Surrogate-model predictions for real and hypothetical materials

We ran ML-r2SCAN+rVV10 on the 1L WSSe (S side down)/Cu(110) interface and found that its unrelaxed work of separation is 1.0 J/m².
When monolayer MoTe2 on Ag(100) is calculated with ML-r2SCAN+rVV10, the unrelaxed work of separation is 0.8 J/m².
We ran ML-r2SCAN+rVV10 on the 1L PdSe2/Cu(111) interface and found that its unrelaxed work of separation is 1.9 J/m².
We ran ML-r2SCAN+rVV10 on the 1L GaSe/CuZn(110) interface and found that its unrelaxed work of separation is 0.3 J/m².
We ran ML-r2SCAN+rVV10 on the 1L Sb2Te3/Cu3Au(111) interface and found that its unrelaxed work of separation is 1.0 J/m².
We ran ML-r2SCAN+rVV10 on the 1L TiS3/Ir(110) interface and found that its unrelaxed work of separation is 3.1 J/m².
We ran ML-r2SCAN+rVV10 on the 1L GaS/Zn(10-10) interface and found that its unrelaxed work of separation is 0.3 J/m².
When the 1L SnO/RhTe2 interface is calculated with ML-r2SCAN+rVV10, the unrelaxed work of separation is 0.3 J/m².
We ran ML-r2SCAN+rVV10 on the 1L α-In2Se3 (tetrahedral In down)/IrO2(110) interface and found that its unrelaxed work of separation is 1.1 J/m².
We ran ML-r2SCAN+rVV10 on the 1L InSe/NiSi2(110) interface and found that its unrelaxed work of separation is 0.3 J/m².
When the 1L SnSe2/Zn(10-10) interface is calculated with ML-r2SCAN+rVV10, the unrelaxed work of separation is 0.6 J/m².
We ran ML-r2SCAN+rVV10 on monolayer PtSe2 on Ag(100) and found that its unrelaxed work of separation is 0.9 J/m².
When the 1L InSe/HfTe2 interface is calculated with ML-r2SCAN+rVV10, the unrelaxed work of separation is 0.3 J/m².
When monolayer SnS on RhTe2 is calculated with ML-r2SCAN+rVV10, the unrelaxed work of separation is 0.4 J/m².
We ran ML-r2SCAN+rVV10 on the 1L phosphorene/Pd(110) interface and found that its unrelaxed work of separation is 3.3 J/m².
We ran ML-r2SCAN+rVV10 on the 1L MoSe2/Pd(110) interface and found that its unrelaxed work of separation is 1.5 J/m².
We ran ML-r2SCAN+rVV10 on the 1L MoSi2N4/NiSi2(111) interface and found that its unrelaxed work of separation is 0.3 J/m².
When monolayer α-In2Se3 (octahedral In down) on In(001) is calculated with ML-r2SCAN+rVV10, the unrelaxed work of separation is 0.5 J/m².
When the 1L h-BN/ZrSiS interface is calculated with ML-r2SCAN+rVV10, the unrelaxed work of separation is 0.3 J/m².
We ran ML-r2SCAN+rVV10 on monolayer α-In2Se3 (tetrahedral In down) on Cd(0001) and found that its unrelaxed work of separation is 0.4 J/m².
We ran ML-r2SCAN+rVV10 on monolayer ZrS3 on ZrC(100) and found that its unrelaxed work of separation is 0.6 J/m².
When the 1L h-BN/RuO2(110) interface is calculated with ML-r2SCAN+rVV10, the unrelaxed work of separation is 0.4 J/m².
When the 1L InSe/graphite interface is calculated with ML-r2SCAN+rVV10, the unrelaxed work of separation is 0.3 J/m².
When the 1L BiOBr/AuAl2(111) interface is calculated with ML-r2SCAN+rVV10, the unrelaxed work of separation is 0.3 J/m².